Surrogate-model predictions

{"formula": "Fe(110) on Li2SiO3(100) (lithium metasilicate structure)", "xc": "estimated r2SCAN+rVV10", "remark": "this method failed a lab check: a work of adhesion's change between two substrates", "work of separation W_sep [J m-2]": 0.73}
{"formula": "TiSi2(010) [Cmcm] covered by FePd(001)", "xc": "estimated r2SCAN+rVV10", "work of separation W_sep [J m-2]": 4.7}